A fitted model's guesses for materials that may not exist

Calculations on SiMoO4F2 (P1, triclinic) with ML-hybrid DFT (HSE06) yield a predicted band-gap energy of 4.1 eV.
With ML-hybrid DFT (HSE06), we obtain for Zn2TeCl3 (P2_1/c, monoclinic) a predicted band-gap energy of 3.3 eV.
Calculations on Sc4PtSe (P21/m) with ML-hybrid DFT (HSE06) yield a predicted band-gap energy of 0.0 eV.
With ML-DD-RSH-CAM with spin-orbit coupling, we obtain for Ca3AlP3 (Pnma) a predicted band-gap energy of 1.7 eV.
With ML-hybrid DFT (HSE06), we obtain for LaPdN (P42/mmc) a predicted band-gap energy of 0.0 eV.
Calculations on Ti3Th2Ge4 (C2/m, monoclinic) with ML-hybrid DFT (HSE06) yield a predicted band-gap energy of 0.0 eV.
Calculations on LaIn3Ag4F16 (Pc, monoclinic) with an ML model of an optimally tuned hybrid with spin-orbit coupling yield a predicted band-gap energy of 5.5 eV.
Calculations on ordered PbGa0.125In1.875O5 (Cm, monoclinic) with ML-hybrid DFT (HSE06) yield a predicted band-gap energy of 1.6 eV.
Calculations on Na3Cu2SbO6 (C2/m) with ML-hybrid DFT (HSE06) yield a predicted band-gap energy of 3.8 eV.
With ML-hybrid DFT (HSE06), we obtain for La4AgGeN (Cmcm, orthorhombic) a predicted band-gap energy of 0.0 eV.
With ML-DD-RSH-CAM, we obtain for KHoSiO4 (Pnma, orthorhombic) (remark: 4f levels left out) a predicted band-gap energy of 8.4 eV.
With ML-hybrid DFT (HSE06), we obtain for Pt31AuS32 (Immm) a predicted band-gap energy of 0.7 eV.
Calculations on SrLaMgSbO6 (P1) with ML-G0W0 with spin-orbit coupling yield a predicted band-gap energy of 6.3 eV.
With ML-hybrid DFT (HSE06), we obtain for RbCr3Se2 (R-3m, rhombohedral) a predicted band-gap energy of 0.0 eV.
With ML-G0W0 with spin-orbit coupling, we obtain for RaGdSi4N7 (P6_3mc, hexagonal) a predicted band-gap energy of 4.5 eV.
With ML-hybrid DFT (HSE06), we obtain for (H3O)AsF6 (P-1, triclinic) a predicted band-gap energy of 7.8 eV.